Surrogate-model predictions for possibly hypothetical materials (not calculations):

The (101) surface plane of Li$_{2}$LaGaTe$_{4}$ (space group I-42m) was studied in ML-r²SCAN, where its specific surface energy equals 0.4 J/m2. The (001) surface of Sr6ScTiIn9N7 (space group Cmm2) was studied in ML-r²SCAN, where its specific surface energy equals 0.6 J/m2. Within ML-r2SCAN+rVV10, the (011) surface of C8H8N2O3 (space group P-1) is found to have a specific surface energy of 0.2 J/m2. Within ML-PBEsol, the (110) surface plane of SnGe$_{2}$Si (space group I-42d) is found to have a specific surface energy of 1.1 J/m2. The (110) surface plane of Sc$_{15}$VMo$_{8}$OsPt$_{7}$ (space group I4mm) was studied in ML-PBEsol, where its specific surface energy equals 1.9 J/m2. Within ML-r²SCAN, the (100) surface plane of ErCoSi (space group Pnma) is found to have a specific surface energy of 1.8 J/m2. Within ML-r²SCAN, the (31-1) surface plane of LiSrZn (space group C2/m) is found to have a specific surface energy of 0.5 J/m2. The (001) surface plane of zinc tin arsenide (ZnSnAs$_{2}$) (space group P-4m2) was studied in ML-r2SCAN+rVV10, where its specific surface energy equals 0.8 J/m2. Within ML-r²SCAN, the (211) surface plane of Pd$_{3}$Sn (space group Pm-3m) is found to have a specific surface energy of 1.5 J/m2. The (310) surface plane of NaIn$_{2}$Se$_{4}$ (space group Fd-3m) was studied in ML-r²SCAN, where its specific surface energy equals 0.2 J/m2. The (0001) surface plane of Hf$_{3}$Hg$_{2}$B$_{5}$ (space group P-3m1) was studied in ML-r²SCAN, where its specific surface energy equals 0.7 J/m2. The (11-21) surface plane of BaZnGaCo$_{4}$Au (space group P3m1) was studied in ML-PBEsol, where its specific surface energy equals 1.1 J/m2. The (211) surface plane of Na$_{3}$ScV$_{2}$O$_{8}$ (space group Pnnm) was studied in ML-r²SCAN, where its specific surface energy equals 0.8 J/m2. Within ML-r²SCAN, the (001) surface plane of BaCa$_{4}$Co$_{2}$N$_{4}$ (space group P4/ncc) is found to have a specific surface energy of 0.8 J/m2. The (001) surface of Al2TeS2 (space group P21/c) was studied in ML-r2SCAN+rVV10, where its specific surface energy equals 0.4 J/m2. The (31-2) surface of Li3Ga3SiPo4S4 (space group Cm) was studied in ML-r2SCAN+rVV10, where its specific surface energy equals 0.5 J/m2. Within ML-r2SCAN+rVV10, the (0001) surface plane of Sr$_{2}$AuAl (space group R3m) is found to have a specific surface energy of 0.4 J/m2. Within ML-r²SCAN, the (10-10) surface of Nb4ZnC3 (space group P63/mmc) is found to have a specific surface energy of 2.2 J/m2. Within ML-r²SCAN, the (210) surface of ZrPd12 (space group Fm-3m) is found to have a specific surface energy of 1.8 J/m2. the orthorhombic Gd2USe5 (001) surface (space group Pnma) was studied in ML-r²SCAN, where its specific surface energy equals 0.5 J/m2. The (001) surface plane of nickel orthoborate (Ni$_{3}$(BO$_{3}$)$_{2}$) (space group Pnnm) was studied in ML-r²SCAN, where its specific surface energy equals 1.0 J/m2. The (311) surface plane of TiV$_{2}$Ni (space group Fm-3m) was studied in ML-r²SCAN, where its specific surface energy equals 2.4 J/m2. Within ML-r²SCAN, the (100) surface plane of ZrCr$_{6}$Ge$_{6}$ (space group Amm2) is found to have a specific surface energy of 1.4 J/m2. The (11-20) surface plane of LaPdPt (space group P-62m) was studied in ML-r²SCAN, where its specific surface energy equals 1.2 J/m2. Within ML-r2SCAN+rVV10, the (021) surface plane of Zr$_{7}$N$_{8}$ (space group C2/m) is found to have a specific surface energy of 1.8 J/m2. Within ML-r2SCAN+rVV10, the (101) surface of C10H3Cl6NO (space group P21) is found to have a specific surface energy of 0.1 J/m2. Within ML-r²SCAN, the (11-1) surface of Y6CuSe5 (space group C2/m) is found to have a specific surface energy of 0.8 J/m2. Within ML-r2SCAN+rVV10, the (21-31) surface of NaIn4As3TeS (space group R3m) is found to have a specific surface energy of 0.6 J/m2. The (010) surface of W3FeB4 (space group Cc) was studied in ML-r²SCAN, where its specific surface energy equals 2.8 J/m2. The (10-11) surface of LiCuAl2O4 (space group P-3m1) was studied in ML-r²SCAN, where its specific surface energy equals 1.5 J/m2. Within ML-r²SCAN, the (01-15) surface plane of Sr$_{2}$Zn$_{7}$ (space group R-3m) is found to have a specific surface energy of 0.8 J/m2. Within ML-r²SCAN, the orthorhombic BaSrZnP2 (010) surface (space group Cmc2_1) is found to have a specific surface energy of 0.7 J/m2.